Rough figures, taken from calculations and perturbed at random

{"compound": "4H-SiC", "system": "Ga_Si-Mg_Si pair", "method": "approximate HSE06", "binding energy when E_F lies at mid-gap [eV]": -0.52}
{"compound": "monoclinic HfO2", "space_group": "P21/c", "system": "complex of indium at a hafnium site and an oxygen vacancy", "method": "approximate HSE06", "binding energy of the pair in charge state +1 [eV]": 0.87}
{"compound": "c-Si", "system": "C substituting for Si directly beside the Cu interstitial", "method": "approximate HSE06", "stabilization energy of the pair in C_Si(0) + Cu_i(+1) → C_Si–Cu_i(+1) [eV]": -0.02}